Surrogate-model predictions for possibly hypothetical materials (not calculations):

ML-HSE predicts that a Mg-on-Sn antisite defect in trigonal Mg<sub>2</sub>Al<sub>2</sub>SiSnN<sub>6</sub> in P3 (remark: further charges may be stable) has an acceptor level (-1/0) above E<sub>v</sub> of 0.88 eV.